Calculated results with some random noise added

alpha-Al2O3 in R-3c, Si_Al-H_i pair / approximate HSE06 / transition level above valence band (+2/0) 5.51 eV
wurtzite AlN in P63mc, S_N substitution paired with substitutional Si on the Al sublattice / approximate HSE06 / +2/+1 thermodynamic level (from VBM) 4.3 eV